These calculated values have been blurred a little, so none is exact

The nearest-neighbour configuration of Ge at a site normally held by Si and a single S atom replacing C in 4H-SiC was studied in approximate HSE06, where its binding energy (positive if they attract) (Fermi level at mid-gap) equals 0.16 eV.
Within approximate HSE06, interstitial F [+1] in cubic BN (remark: r2SCAN's barrier changed by +0.38 eV from the smaller supercell to the larger, so it may not be converged in the cell's size) is found to have a migration energy (in all three dimensions) of 2.16 eV.
Substitutional Ta on the Hf site and a single Zr atom replacing Hf side by side in monoclinic HfO2 was studied in approximate HSE06, where its binding energy in the neutral charge state equals 0.42 eV.
Within approximate HSE06, the F_O-Zr_Al complex in α-Al2O3 is found to have a binding energy (positive if they attract) (F_O(-1) + Zr_Al(0) → F_O–Zr_Al(-1)) of 2.49 eV.
Within approximate HSE06, F on O's site next to F on O's site in ZrSiO4 (space group I41/amd) is found to have a binding energy (Fermi level at the valence band's top) of -0.48 eV.
Cd on In's site next to Si on In's site in zinc-blende InP (space group F-43m) was studied in approximate HSE06, where its stabilization energy of the pair in Cd_In(-1) + Si_In(+1) → Cd_In–Si_In(0) equals 0.56 eV.
The first-neighbour pair formed by N at a site normally held by O and one F atom in place of a host O atom in α-quartz SiO2 was studied in approximate HSE06 (remark: F_O–N_O(0) has rearranged away from the named sites), where its ε(0/-2) − E_V equals 7.08 eV.
Si on the N sublattice adjacent to an empty N lattice site in β-Si3N4 was studied in approximate HSE06, where its binding energy in the neutral charge state equals 3.47 eV.
A complex of Si at an interstitial site and the P_Si substitutional defect at nearest-neighbour separation in silicon was studied in approximate HSE06 (remark: P_Si–Si_i(+1) has rearranged away from the named sites; P_Si–Si_i(0) has rearranged away from the named sites), where its position of the +1/0 level above the VBM equals 0.54 eV.
Mobile interstitial Au [+1] in WSe2 (space group P63/mmc) (bulk 2H) was studied in approximate r2SCAN (remark: r2SCAN's barrier changed by -0.12 eV from the smaller supercell to the larger, so it may not be converged in the cell's size), where its migration barrier (within the (0 0 1) plane) equals 0.85 eV.
Y migration by the vacancy mechanism in Ga2O3 (space group C2/m) (β-phase, on Ga's site, paired with a vacancy of Ga, charge -3) was studied in approximate r2SCAN (remark: r2SCAN's barrier changed by +0.34 eV from the smaller supercell to the larger, so it may not be converged in the cell's size; In r2SCAN a form with the empty site further from the guest, or the host further rearranged, lies up to 0.2 eV below the lowest compact form), where its migration energy (along [0 1 0]) equals 1.96 eV.
Substitutional boron on the gallium sublattice paired with calcium replacing a gallium atom in hexagonal GaN was studied in approximate HSE06, where its neutral binding energy equals 0.48 eV.